* Na3 P1 Se3 [P2₁3, no. 198]: ML-r²SCAN+rVV10 mean electron mass 4.8 electron masses
* S1 Se7 Y2 Zr1 [Pnma, no. 62]: ML-r²SCAN+rVV10, without spin-orbit coupling, over all directions mean electron mass 0.37 electron masses
* Ag1 Cl4 Cs1 F2 Pb1 [P2₁/c, no. 14]: ML-r²SCAN+rVV10 mean electron mass 0.82 electron masses
* S2Br2 [Aea2]: ML-r²SCAN+rVV10 mean electron mass 1.89 electron masses
* Au1 F1 Se1 [Pnma, no. 62]: ML-r²SCAN+rVV10 mean electron mass 0.59 electron masses
* Bi3 Mn3 O16 V2 [P1, no. 1]: ML-r²SCAN+U mean electron mass 3.4 electron masses
* Na2 O7 Sr1 U2 [I4/mmm, no. 139]: ML-r²SCAN+U mean electron mass 4.8 electron masses
* I7 Mn2 Rb3 [I4/mmm, no. 139]: ML-r²SCAN+U+rVV10 mean electron mass 0.85 electron masses
* B2 O13 S3 Sr1 [Pnma, no. 62]: ML-r2SCAN mean electron mass 0.60 electron masses
* O4 Ra1 Sb1 [Pbcn, no. 60]: ML-r²SCAN+U mean electron mass 1.37 electron masses
* Bi2 Cs3 O12 P3 [P2₁/c, no. 14]: ML-r²SCAN+rVV10 mean electron mass 1.54 electron masses
* Mo3 O12 Sc2 [P-42₁m, no. 113]: ML-r2SCAN mean electron mass 1.72 electron masses
* Hf3 O20 Sn7 [P2/m, no. 10]: ML-r2SCAN mean electron mass 0.33 electron masses
* CaLaPuO6 [P-31c]: ML-r²SCAN+U mean electron mass 22.6 electron masses
* AgLiBr4 [C2/c]: ML-r²SCAN+rVV10 mean electron mass 0.97 electron masses
* Hg1 Mn1 O8 Te2 [R-3c, no. 167]: ML-r²SCAN+U mean electron mass 0.32 electron masses
* C₁₁H₁₅N₃O₅ [P-1, no. 2]: ML-r²SCAN+rVV10 mean electron mass 8.1 electron masses
* Ag1 As1 Cu2 S4 [I-4, no. 82]: ML-r²SCAN+rVV10 mean electron mass 0.204 electron masses
* Ge4 S1 Se3 [P6₃mc, no. 186], carriers: electrons: ML-HSE06 with spin-orbit coupling where it matters, over all directions mean electron mass 0.37 electron masses
* Be8 F48 Gd8 K7 Na1 [C2/c, no. 15]: ML-r2SCAN mean electron mass 48 electron masses
* Ba2 Ho1 O6 Ta1 [Fm-3m, no. 225]: ML-r2SCAN mean electron mass 0.67 electron masses
* Ag1 In4 K1 Pt1 Se8 [P2₁/c, no. 14]: ML-r²SCAN+rVV10 mean electron mass 0.55 electron masses
* Nb3 O24 P6 Ta1 [R3, no. 146]: ML-r2SCAN mean electron mass 5.7 electron masses
* La5 Mn1 O9 P2 Sc1 Se6 [P1, no. 1]: ML-r2SCAN mean electron mass 3.5 electron masses
* Ni3 O13 W4 [P312, no. 149]: ML-r²SCAN+U mean electron mass 3.2 electron masses
* Ag1 Cs1 Hf1 S1 Se2 [Cmcm, no. 63]: ML-r²SCAN+rVV10 mean electron mass 0.67 electron masses
* Ba3 O9 Sb2 Sr1 [I422, no. 97]: ML-r2SCAN mean electron mass 0.43 electron masses
* C₁₈H₂₆Br₂N₂ [P-1, no. 2]: ML-r²SCAN+rVV10 mean electron mass 5.4 electron masses
* Br1 Cl15 Co2 Rb2 V4 [P-1, no. 2]: ML-r²SCAN+U mean electron mass 25.8 electron masses
* As1 P1 Zn3 [I4₁/acd, no. 142]: ML-r²SCAN+rVV10 mean electron mass 0.199 electron masses
* Mo7 Se20 [P3, no. 143]: ML-r²SCAN+rVV10 mean electron mass 2.10 electron masses
* Mn1 O6 Y2 Zn1 [P2₁/c, no. 14]: ML-r²SCAN+U mean electron mass 2.44 electron masses